Task: estimate the ML-DFT-r2SCAN result for Zr2Cr12Ga3Rh3 (space group No. 143).
Answer: plasmonic quality −ε1/ε2 at 633 nm 0.01